Machine-learning estimates, not calculations

At the ML-estimated r2SCAN+rVV10 level, a Cu2SnTe3(101)/SrZnO2(001) junction (remark: this method failed a lab check: work of separation) shows a W_sep of 0.81 J m-2. According to ML-estimated r2SCAN+rVV10, a ZrOS(110)/KO(110) junction has a W_sep of 0.94 J m-2.